compound  space group  functional  WF [eV]
MgAg2ZnGa(10-10) surface  No. 156  ML-r2SCAN meta-GGA  4.04
YZn2(1 1 1) surface  No. 63  ML-DFT (PBEsol)  3.50
Ti4InSiC2(11-22) surface  No. 187  ML-r2SCAN meta-GGA  3.77
RuSi(1 0 -2) surface  No. 14  ML-r2SCAN meta-GGA  4.85